Output of a DFT surrogate for known or invented materials (not calculations):

ML-r2SCAN run on Sr₂GaTiS₅ (space group Cmc2₁, orthorhombic) (remark: without LO-TO splitting) finished: highest optical phonon frequency at Γ = 400 cm-1
ML-r2SCAN run on Mg10Nb2Ni9Rh3 (space group P2/c), (010) surface finished: E_vac − EF = 4.04 eV
ML-r2SCAN run on LaRu3P2 (space group P6/mmm) finished: estimated band gap = 0.00 eV
ML-r2SCAN run on Ta2W3Mo (space group Cmmm) finished: ωp = 6.86 eV
ML-r2SCAN+U and HSE06 run on MnHf₂SnO₆ (space group R3, rhombohedral) finished: static relative permittivity = 22.8
ML-r2SCAN and r2SCAN+rVV10 run on LiTbSe₂ (space group P1̄, triclinic) finished: static relative permittivity = 18.4
ML-r2SCAN run on H-terminated diamond (001) covered by Y₂Au finished: interfacial energy = 1.17 J/m²
ML-r2SCAN with HSE06's shift run on amorphous hafnium niobium zinc oxide (Hf₀.₅₃Nb₀.₃₁Zn₀.₁₆O₁.₉₉₅) (remark: a learned potential made the glass; this method failed a lab check) finished: estimated Tauc optical gap = 4.36 eV
ML-r2SCAN run on Nd3SbMoSe4S (space group P63mc) finished: formation energy from the elements = -1.65 eV per atom
ML-r2SCAN run on amorphous Si51N32P17 oxide (remark: a learned potential made the glass) finished: static dielectric constant = 5.10
ML-r2SCAN+rVV10 run on P6₃mc AlN (112̄0)/P4/nmm CaHI (001) interface (remark: this method failed a lab check) finished: work of separation (WoS) = 0.28 J/m²
ML-r2SCAN run on ZrAl5Cu4Pd5 (space group P63/mmc) finished: estimated band gap = 0.00 eV
ML-r2SCAN+rVV10 run on monolayer PtSe2 on PdBi2 finished: ideal work of separation (unrelaxed) = 0.43 J/m²
ML-r2SCAN with HSE06 band edges run on 6H-SiC (0001) covered by ZrRu (remark: this method failed a lab check) finished: electron barrier height = 1.15 eV
ML-r2SCAN run on ScPd₂Si (space group Pnma, orthorhombic), (111) facet finished: γ_surf = 1.65 J/m²
ML-r2SCAN run on Mg₂Ti₂Al₄Ir₅Pt (space group R3̄m, rhombohedral) finished: ωp = 3.10 eV
ML-RPBE run on MgZrBe₃TlPd₂ (space group Cmmm, orthorhombic), (010) facet finished: RPBE adsorption energy of S = -1.01 eV
ML-r2SCAN run on magnesium in silver at 700 K finished: free energy of grain boundary segregation = -0.13 eV
ML-HSE06 run on Ag3NbSe3S (space group R3m) finished: electronic contribution to the dielectric constant = 4.93
ML-r2SCAN run on NaTl₃Te₄ (space group I4/mmm, tetragonal) finished: formation energy from the elements = -0.41 eV per atom
ML-r2SCAN run on ZnCd₃H₄O₄F₄ (space group P1̄, triclinic), temperature: 300 K finished: isotopically pure κph = 2.57 W m-1 K-1
an ML model of the study of a defect (r2SCAN+rVV10, against HSE06's band edges) run on Sc2SnSe4 (space group Pnma), interstitial H (remark: further charges may be stable) finished: formation energy of the defect with the Fermi level at mid-gap, under growth conditions that favour it = 1.50 eV
ML-r2SCAN+rVV10 with HSE06 band edges run on Fd3̄m MgAl₂O₄ (110) with a Fm3̄m CaSe (100) overlayer finished: valence-band offset (CaSe minus MgAl₂O₄) = 2.75 eV
ML-r2SCAN run on ordered ZnSe₀.₈₇₅Te₀.₁₂₅ (space group F4̄3m, cubic) finished: direction-averaged coefficient of linear thermal expansion (CLTE) at 300 K = 8.2 ppm/°C
ML-r2SCAN run on Fe8Ga (space group I4/mmm) finished: intrinsic resistivity at 300 K = 16.8 μΩ-cm
ML-r2SCAN run on PdZnFe (space group I4/mcm, tetragonal) finished: intrinsic resistivity at 300 K = 8.7 μΩ-cm
ML-r2SCAN run on Ni₂Ca₃Pa₂Ge₂Si₁₁ (space group Pm, monoclinic) finished: estimated band gap = 0.00 eV
ML-HSE06 run on Zr₅Tl₂VFeO₁₄ (space group R3, rhombohedral) finished: estimated band gap = 2.50 eV
ML-r2SCAN run on Ba₃Sr₂Yb₅Ge₂₀N₃₅ (space group P2₁, monoclinic) finished: hole eff. mass = 6.2 m₀
ML-r2SCAN run on La₂CrPd₃As₄ (space group P4̄m2, tetragonal) finished: formation energy from the elements = -0.94 eV per atom
ML-r2SCAN run on V₁₂PbGe₅C₆ (space group P6̄2m, hexagonal) finished: bulk elastic modulus = 176 GPa
ML-r2SCAN with HSE06 band edges run on thortveitite-type lutetium disilicate, vanadium on the Lu site (remark: further charges may be stable) finished: acceptor level (0/1-) above Ev = 4.67 eV